ML-r²SCAN with HSE06 band edges gives Ta2Si on BAs(001) (remark: this method failed a lab check) an electron injection barrier of 1.2 eV.
ML-r²SCAN with HSE06 band edges predicts that ZrNi2Ga on InGaP2(001) (remark: this method failed a lab check) has an electron injection barrier of 0.7 eV.